Machine-learning estimates, not calculations

| Crystal | Symmetry | Case | Method | Remark | Result |
|---|---|---|---|---|---|
| HfZrO4 | Pc | phosphorus migration by the interstitial mechanism, ordered ferroelectric, charge +1 | ML-predicted HSE06 | - | migration barrier 1.11 eV |
| silicon | - | Cl in place of one Si atom next to a Mn interstitial | surrogate HSE06 | - | charge-conserving binding energy for Cl_Si(0) + Mn_i(0) → Cl_Si–Mn_i(0) 1.85 eV |
| α-quartz SiO2 | - | Na_i defect adjacent to F substituting for O | ML-HSE06 | shallow levels aren't counted | 0/-2 thermodynamic level (from VBM) 7.59 eV |
| monoclinic ZrO2 | - | Nb on Zr's site next to P on O's site | ML-predicted HSE06 | - | association energy for Nb_Zr(+1) + P_O(+3) → Nb_Zr–P_O(+4) -0.01 eV |
| LaAlO3 | - | Fe interstitial in charge state 0, rhombohedral | ML-HSE06 | - | migration barrier 1.27 eV |
| 4H-SiC | P63mc | Ca on C's site next to interstitial N | ML-estimated HSE06 | shallow levels aren't counted | depth of the -2/-3 level below the CBM 0.04 eV |
| α-Al2O3 | - | single S atom replacing O in the first coordination shell of the Zn_Al substitutional defect | ML-estimated HSE06 | - | stabilization energy of the pair in S_O(+2) + Zn_Al(-1) → S_O–Zn_Al(+1) 1.58 eV |
| bulk hexagonal BN | - | complex of substitutional silicon on the boron sublattice and a potassium atom at an interstitial site | ML-estimated HSE06 | - | defect-pair binding energy for Si_B(0) + K_i(+1) → Si_B–K_i(+1) 0.49 eV |
| InGaAs2 | P-4m2 | Hf_i with charge +1, ordered zinc-blende | surrogate r2SCAN | - | migration enthalpy 1.35 eV |
| rutile GeO2 | - | vacancy of Ge next to interstitial K | ML-predicted HSE06 | shallow levels aren't counted | transition level above valence band (0/-1) 1.35 eV |
| polar orthorhombic HfO2 | - | nearest-neighbor pair of a vacancy on the O site and substitutional K on the Hf sublattice | surrogate HSE06 | shallow levels aren't counted | thermodynamic charge transition level (+2/+1) from the valence band 0.7 eV |
| BAs | - | +3 state of interstitial La, zinc-blende | surrogate HSE06 | - | hopping barrier for long-range diffusion 2.8 eV |
| wurtzite GaN | P63mc | Sn_Ga-Y_Ga pair | ML-HSE06 | - | neutral complex dissociation energy -0.03 eV |
| ZB InP | - | complex of S replacing a P atom and interstitial Na | ML-predicted HSE06 | - | binding energy of the pair in charge state 0 -0.36 eV |
| zinc-blende ZnTe | - | single Fe interstitial and La substituting for Zn side by side | estimated HSE06 | shallow levels aren't counted | transition level above valence band (+2/+1) 0.57 eV |
| β-Si3N4 | - | nearest-neighbor pair of interstitial H and interstitial C | ML-predicted HSE06 | - | binding energy (attraction positive) for C_i(-1) + H_i(+1) → C_i–H_i(0) 2.83 eV |
| CdTe | - | Si_Te-V_Te pair, q = -2, zinc-blende | ML-estimated HSE06 | - | rate-limiting migration barrier 1.87 eV |
| zinc-blende GaAs | - | 1NN complex of Ge substituting for Ga with substitutional As on the Ga site | ML-HSE06 | shallow levels aren't counted | transition level above valence band (+2/+1) 0.52 eV |
| litharge-type SnO | - | Si(i) [+2] | estimated r2SCAN | - | migration enthalpy 1.09 eV |
| zinc-blende GaP | - | interstitial S [0] | ML-HSE06 | - | kinetic barrier to long-range diffusion 1.08 eV |
| hexagonal La2O3 | - | Li interstitial paired with substitutional Li on the La site at nearest-neighbour distance | ML-estimated HSE06 | - | E_B (neutral) 4.44 eV |
| 2H-WS2 | P63/mmc | interstitial Co next to interstitial Na | estimated HSE06 | shallow levels aren't counted | +1/0 charge-state transition energy above the VBM 1.44 eV |
| diamond-cubic Ge | - | interstitial Fe and substitutional Ga on the Ge site side by side | estimated HSE06 | - | pair binding energy (Ga_Ge(-1) + Fe_i(+1) + h⁺ → Ga_Ge–Fe_i(+1)) 0.53 eV |
| ZnSe | F-43m | C hopping via vacancies, zinc-blende, on Se's site, paired with a vacancy of Se, charge 0 | ML-estimated HSE06 | - | migration energy 1.99 eV |
| SrTiO3 | - | Ta atom at an interstitial site, q = +2, tetragonal | ML-estimated HSE06 | - | rate-limiting migration barrier 1.92 eV |
| zinc-blende ZnS | F-43m | In_Zn-C_i complex | ML-estimated HSE06 | shallow levels aren't counted | 0/-1 level relative to the VBM 2.14 eV |
| periclase (MgO) | - | lithium on the magnesium site next to nitrogen at an oxygen site | ML-predicted HSE06 | shallow levels aren't counted | -1/-2 ionization level above the VBM 3.29 eV |
| rutile SnO2 | P42/mnm | Mg_Sn-Se_O pair | estimated HSE06 | shallow levels aren't counted | location of ε(0/-1) above the valence band edge 2.15 eV |
| Si2N2O | Cmc21 | +2 state of Mn(i), orthorhombic | estimated HSE06 | - | long-range migration barrier 0.42 eV |
| 2H-WSe2 | - | B_W-Li_i pair | ML-predicted HSE06 | shallow levels aren't counted | ε(-1/-2) − E_V 0.69 eV |
| beta-Ga2O3 | - | first-neighbour pair formed by Al substituting for Ga and substitutional Mo on the Ga site | estimated HSE06 | - | pair binding energy (Al_Ga(0) + Mo_Ga(+2) → Al_Ga–Mo_Ga(+2)) -0.04 eV |
| cubic In2O3 | - | beryllium at an indium site next to substitutional niobium on the indium sublattice | ML-HSE06 | - | neutral binding energy 2.49 eV |